A fitted model's guesses for real and hypothetical materials (not simulated directly):

Sr4Al6O12Se in I-43m / ML-r²SCAN / cohesive energy of the solid: 6.13 eV/atom
AsScSe6Si2 in Pnma / ML-r2SCAN+rVV10 / cohesive energy of the solid: 4.04 eV/atom
Br4H4LiNZn in Pna21 / ML-r²SCAN / cohesive energy of the solid: 2.95 eV/atom
CaLi in Pm-3m / ML-r²SCAN / cohesive energy of the solid: 1.89 eV/atom
Hf2O6Sn in Pnma / ML-r2SCAN+rVV10 / cohesive energy of the solid: 6.96 eV/atom
BaCa2O6Rh in P21/c / ML-r²SCAN / cohesive energy of the solid: 5.03 eV/atom
AlGa3Sn4S8 in I-4m2 / ML-r²SCAN / cohesive energy of the solid: 3.65 eV/atom
CaInPd4 in F-43m / ML-r²SCAN / cohesive energy of the solid: 4.03 eV/atom
Ba2H4Pt in P-3m1 / ML-r²SCAN / cohesive energy of the solid: 3.46 eV/atom
Ni3Te8V in Pmmm / ML-r2SCAN+rVV10 / cohesive energy of the solid: 3.53 eV/atom
GaInMg2Nb2Ni2 in P-6m2 / ML-r²SCAN / cohesive energy of the solid: 4.02 eV/atom
Ba2LaSnS5 in Cmc21 / ML-r2SCAN+rVV10 / cohesive energy of the solid: 4.99 eV/atom
Se2SiTe3Y6 in C2/m / ML-r2SCAN+rVV10 / cohesive energy of the solid: 5.39 eV/atom
B2Ca2Ru2Si in C2/m / ML-r²SCAN / cohesive energy of the solid: 5.34 eV/atom
ThONi in P-6m2 / ML-r2SCAN+rVV10 / cohesive energy of the solid: 6.78 eV/atom
GeMn4Rh in P4/mmm / ML-r²SCAN / cohesive energy of the solid: 3.93 eV/atom
Li2MgY8 in C2/m / ML-r²SCAN / cohesive energy of the solid: 3.40 eV/atom
Mn2PSe3Y6 in C2/m / ML-r2SCAN+rVV10 / cohesive energy of the solid: 5.08 eV/atom
GaPt2Zn in Fm-3m / ML-r²SCAN / cohesive energy of the solid: 4.46 eV/atom
CuSi3 in Imma / ML-r2SCAN+rVV10 / cohesive energy of the solid: 4.54 eV/atom
GaPd4Si3Y2 in P-4m2 / ML-r²SCAN / cohesive energy of the solid: 5.08 eV/atom
C4N8ThZr in P-1 / ML-r2SCAN+rVV10 / cohesive energy of the solid: 6.46 eV/atom
Ba2NaO6Re in P21/c / ML-r²SCAN / cohesive energy of the solid: 5.55 eV/atom
Ti10C7 in C2/m / ML-r2SCAN+rVV10 / cohesive energy of the solid: 6.99 eV/atom
Mg4ScZn7 in P3m1 / ML-r²SCAN / cohesive energy of the solid: 1.94 eV/atom
HPTh in P63/mmc / ML-r²SCAN / cohesive energy of the solid: 5.12 eV/atom
P3Sr2Zn2 in C2/m / ML-r2SCAN+rVV10 / cohesive energy of the solid: 3.47 eV/atom
Nb2PdRu in P4/mmm / ML-r²SCAN / cohesive energy of the solid: 6.05 eV/atom
Ga4RhSc2Ti in Amm2 / ML-r²SCAN / cohesive energy of the solid: 4.42 eV/atom
Zr5As3C in P63/mcm / ML-r²SCAN / cohesive energy of the solid: 6.12 eV/atom
Se4TeZn3 in Pmn21 / ML-r2SCAN+rVV10 / cohesive energy of the solid: 2.84 eV/atom
CdEuI4 in P2/m / ML-r2SCAN+rVV10 / cohesive energy of the solid: 2.84 eV/atom